{"compound": "Y3ZnGaGe4N10", "space_group": "Ccce, No. 68", "method": "ML-DFT-HSE06", "estimated Eg [eV]": 2.9}
{"compound": "CaFeOSe", "space_group": "P63mc", "method": "ML-DFT-r2SCAN", "remark": "without LO-TO splitting", "maximum zone-center phonon frequency (no LO-TO splitting) [cm-1]": 602}
{"compound": "SrCuScTe3", "space_group": "Cmcm, No. 63", "system": "point defect Pt_{Sr}, at the chemical potential limit most favorable to the defect", "method": "ML-r2SCAN+rVV10 with HSE06 band edges", "remark": "further charges may be stable", "defect formation energy E^f for a mid-gap Fermi level [eV]": 1.3}
{"compound": "Pb(111)/lithium niobate-structured LiTaO3(10−10) interface", "method": "ML-r2SCAN+rVV10 with HSE06 band edges", "Schottky barrier height for electrons [eV]": 1.1}
{"compound": "bilayer Cd3Si2O5(OH)4 (group 185)", "method": "ML-r2SCAN+rVV10", "remark": "this method failed a lab check", "separation energy per unit area [J/m2]": 0.41}
{"compound": "Mg3Mn on amorphous SiO2", "method": "ML-DFT-r2SCAN", "remark": "a learned potential made the glass", "unrelaxed W_sep [J/m2]": 1.1}
{"compound": "SrHCl(001)/KTbS2(0001) junction", "method": "ML-r2SCAN+rVV10", "remark": "this method failed a lab check", "work of separation per unit area [J/m2]": 0.1}
{"compound": "TlAlS3", "space_group": "Cc", "system": "S on Tl's site", "method": "ML-DFT-HSE06", "remark": "further charges may be stable", "transition level ε(0/1-) measured from the VBM [eV]": 0.9}
{"compound": "amorphous Zr-Si-O-N (cation ratio Zr:Si = 73:27, N/(N+O) = 0.45)", "method": "ML-r2SCAN+rVV10", "remark": "a learned potential made the glass", "elastic modulus (E) [GPa]": 144}
{"compound": "In (indium metal)", "space_group": "P6_3/mmc, No. 194", "system": "dilute Sn dopant", "method": "ML-DFT-r2SCAN", "dissolution energy from the elemental solute [eV]": 0.4}
{"compound": "CaLu2O4", "space_group": "C2/m, No. 12", "method": "an ML model of an optimally tuned hybrid with spin-orbit coupling", "estimated Eg [eV]": 5.9}
{"compound": "Ti2IrZn2", "space_group": "P4/mnc, No. 128", "method": "ML-DFT-r2SCAN", "estimated Eg [eV]": 0.0}